Machine-learning estimates, not calculations

{"formula": "orthorhombic Pd2B (010) on perovskite YScO3 (001)", "xc": "ML-r²SCAN+rVV10", "remark": "this method failed a lab check: work of separation", "work per unit area to separate the interface into two free surfaces [J/m^2]": 1.5}
{"formula": "cubic LaTe (100) on HfO2 (010) [Pbca]", "xc": "ML-r²SCAN+rVV10", "remark": "this method failed a lab check: work of separation", "work per unit area to separate the interface into two free surfaces [J/m^2]": 1.34}
{"formula": "NiAs-type RhTe (10-11) on cubic Ir (111)", "xc": "ML-r²SCAN+rVV10", "work per unit area to separate the interface into two free surfaces [J/m^2]": 2.27}
{"formula": "cubic LuPd (111) on rhombohedral NaInSe2 (01-12)", "xc": "ML-r²SCAN+rVV10", "remark": "this method failed a lab check: work of separation", "work per unit area to separate the interface into two free surfaces [J/m^2]": 2.17}
{"formula": "cubic TiN (100) on cubic FeRh (100)", "xc": "ML-r²SCAN+rVV10", "work per unit area to separate the interface into two free surfaces [J/m^2]": 3.99}
{"formula": "hexagonal HfB2 (11-20) on monoclinic TaAs2 (20-1)", "xc": "ML-r²SCAN+rVV10", "work per unit area to separate the interface into two free surfaces [J/m^2]": 2.58}
{"formula": "hexagonal TaS2 (0001) on paraelectric BaAl2O4 (0001)", "xc": "ML-r²SCAN+rVV10", "remark": "this method failed a lab check: work of separation", "work per unit area to separate the interface into two free surfaces [J/m^2]": 0.51}
{"formula": "hexagonal MgB2 (10-10) on cubic ZrO2 (111)", "xc": "ML-r²SCAN+rVV10", "remark": "this method failed a lab check: work of separation", "work per unit area to separate the interface into two free surfaces [J/m^2]": 2.37}
{"formula": "bcc K (111) on tetragonal W2B (101)", "xc": "ML-r²SCAN+rVV10", "work per unit area to separate the interface into two free surfaces [J/m^2]": 1.23}
{"formula": "bcc Mo (100) on tetragonal KrF2 (112)", "xc": "ML-r²SCAN+rVV10", "remark": "this method failed a lab check: work of separation", "work per unit area to separate the interface into two free surfaces [J/m^2]": 5.62}
{"formula": "P4/mbm KAlF4(001) on P63mc AlN(10-10)", "xc": "ML-r²SCAN+rVV10", "work per unit area to separate the interface into two free surfaces [J/m^2]": 0.37}
{"formula": "Ir(111) on SrF2(111) (fluorite structure)", "xc": "ML-r²SCAN+rVV10", "remark": "this method failed a lab check: a work of adhesion's change between two substrates", "reversible work per unit area to separate the interface into two free surfaces [J/m^2]": 0.56}